Estimated by a model fitted to DFT

c-BAs, nearest-neighbor Ge_B–V_B pair; ML-predicted HSE06; binding energy (EF at midgap, energy released on pairing) 1.06 eV
AlAs, nearest-neighbor Zr_Al–K_i pair; surrogate HSE06; binding energy (EF at the VBM, energy released on pairing) -0.17 eV